Estimates from a network trained on simulations for real and hypothetical materials (not first-principles results):

Formula	Symmetry	Functional	Plasma frequency ωp [eV]
La6Sb3Se2S	No. 12	ML-r2SCAN+rVV10	3.2